Machine-learning estimates, not calculations

Fe(Al) diffusing via V(Al) with charge -4 in α-Al2O3 was studied in estimated r2SCAN, where its rate-limiting migration barrier equals 2.37 eV. Fluorine migration by the interstitial mechanism in ZnS (F-43m) (zinc-blende, charge +1) was studied in surrogate HSE06, where its rate-limiting migration barrier equals 1.87 eV. Tungsten hopping via vacancies in SnO2 (P42/mnm) (rutile, on Sn's site, paired with a vacancy of Sn, charge -4) was studied in surrogate HSE06, where its migration barrier equals 3.66 eV. Vacancy-mediated I_O (V_O partner) in charge state -1 in Ga2O3 (β-phase) was studied in ML-HSE06, where its diffusion barrier equals 4.1 eV. Vacancy-assisted Bi on N sites (with V_N) in ZrN (Fm-3m) (rock-salt) was studied in ML-predicted r2SCAN, where its migration enthalpy equals 4.09 eV. Within surrogate r2SCAN, the +4 state of Pd in interstitial configuration in TiO2 (I41/amd) (anatase) is found to have a long-range migration barrier of 1.47 eV. Within surrogate r2SCAN, the Fe interstitial carrying total charge +1 in crystalline InGaZnO4, with Ga and Zn ordered in rows is found to have a diffusion barrier of 0.44 eV. Interstitially diffusing Ru carrying total charge +2 in InGaAs2 (ordered zinc-blende) was studied in estimated r2SCAN, where its migration energy equals 0.88 eV. Al-site Hf with an adjacent Al vacancy with charge -2 in wurtzite AlN was studied in ML-estimated HSE06, where its migration barrier equals 2.68 eV. Within ML-r2SCAN, the interstitial Co atom with charge +3 in AlAs (F-43m) (zinc-blende) is found to have a migration barrier of 1.18 eV. Substitutional Mg on the C sublattice diffusing with a C vacancy in charge state -3 in SiC (F-43m) (3C) was studied in ML-predicted r2SCAN, where its migration enthalpy equals 4.38 eV. Within ML-r2SCAN, interstitial Ar in charge state 0 in ZrO2 (P42/nmc) (tetragonal) is found to have a long-range migration barrier of 1.29 eV.